Estimated by a model fitted to DFT

Crystal	Space group	Case	Method	Pair binding energy at total charge -2 [eV]
monoclinic HfO2	P21/c	Te on O's site next to Ti on Hf's site	ML-predicted HSE06	1